Estimates for ideal, clean interfaces

crystal & theory & remark & work of interfacial separation [J/m^2] \\
\hline
Mg(0001) (P6$_{3}$/mmc)/AlP(110) (F$\bar{4}$3m) junction & estimated r²SCAN+rVV10 & this method failed a lab check: work of separation & 1.09 \\
TaS$_{3}$(10$\bar{1}$) (P2$_{1}$/m)/TiS$_{3}$(001) (P2$_{1}$/m) junction & estimated r²SCAN+rVV10 & this method failed a lab check: work of separation & 0.26 \\
Ti$_{3}$O(0001) (P$\bar{3}$1c)/Cu(110) (Fm$\bar{3}$m) junction & estimated r²SCAN+rVV10 & - & 4.1 \\
YRh$_{2}$(111) (Fd$\bar{3}$m)/MoSe$_{2}$(0001) (P6$_{3}$/mmc) junction & estimated r²SCAN+rVV10 & this method failed a lab check: work of separation & 1.56 \\
InTe(110) (Fm$\bar{3}$m)/LaYO$_{3}$(001) (Pnma) junction & estimated r²SCAN+rVV10 & this method failed a lab check: work of separation & 1.19 \\
CaIn$_{2}$P$_{2}$(0001) (P6$_{3}$/mmc)/ZnSe(111)B (F$\bar{4}$3m) junction & estimated r²SCAN+rVV10 & - & 1.08 \\
Cs$_{2}$O(10$\bar{1}$4) (R$\bar{3}$m)/RbTmS$_{2}$(10$\bar{1}$1) (R$\bar{3}$m) junction & estimated r²SCAN+rVV10 & - & 0.52 \\
P6/mmm ThNi2(10-10) on Ibam V6Si5(011) & estimated r²SCAN+rVV10 & - & 4.39 \\
TiAl(110) (P4/mmm)/Pt$_{2}$Si(112) (I4/mmm) junction & estimated r²SCAN+rVV10 & - & 3.53 \\
Ni$_{3}$S$_{2}$(01$\bar{1}$2) (R32)/CuInS$_{2}$(110) (I$\bar{4}$2d) junction & estimated r²SCAN+rVV10 & this method failed a lab check: work of separation & 1.75 \\
WC(10$\bar{1}$0) (P$\bar{6}$m2)/NbAs$_{2}$(001) (C2/m) junction & estimated r²SCAN+rVV10 & - & 3.55 \\
CuI(11$\bar{2}$0) (P6$_{3}$mc)/SbI$_{3}$(10$\bar{1}$1) (R$\bar{3}$) junction & estimated r²SCAN+rVV10 & - & 0.2 \\